Estimated by a model fitted to DFT

I41/a SrWO4(001) on I4/mmm Sr2ZnN2(001) by surrogate r²SCAN+rVV10 => work of separation 0.79 J/m²